{"compound": "orthorhombic Ir2Si (001)/orthorhombic barium metasilicate (001)", "method": "ML-r2SCAN+rVV10 with HSE06 band edges", "remark": "this method failed a lab check", "electron barrier [eV]": 2.26}
{"compound": "I4/mcm Hf2Ge(101) on F-43m ZnS(110)", "method": "ML-r2SCAN+rVV10 with HSE06 band edges", "remark": "this method failed a lab check", "electron barrier [eV]": 1.22}
{"compound": "hexagonal Ta4AlC3 (0001)/tetragonal Ba3In2O6 (001)", "method": "ML-r2SCAN+rVV10 with HSE06 band edges", "remark": "this method failed a lab check", "electron barrier [eV]": -0.35}
{"compound": "cubic Ta3Al2C (100)/tetragonal Cu2CdSiTe4 (001)", "method": "ML-r2SCAN+rVV10 with HSE06 band edges", "remark": "this method failed a lab check", "electron barrier [eV]": 0.67}
{"compound": "cubic TaIr3 (100)/trigonal Ba5Nb4O15 (0001)", "method": "ML-r2SCAN+rVV10 with HSE06 band edges", "remark": "this method failed a lab check", "electron barrier [eV]": 0.18}
{"compound": "Fd-3m YIr2(110) on P2/c GdTaO4(010)", "method": "ML-r2SCAN+rVV10 with HSE06 band edges", "remark": "this method failed a lab check; 4f levels left out", "electron barrier [eV]": 1.22}
{"compound": "monoclinic Sr2Ru3O10 (10-1)/tetragonal barium titanate (100)", "method": "ML-r2SCAN+rVV10 with HSE06 band edges", "remark": "this method failed a lab check", "electron barrier [eV]": 1.63}
{"compound": "C2/m TaAs2(100) on I41/a BaWO4(101)", "method": "ML-r2SCAN+rVV10 with HSE06 band edges", "remark": "this method failed a lab check", "electron barrier [eV]": 2.55}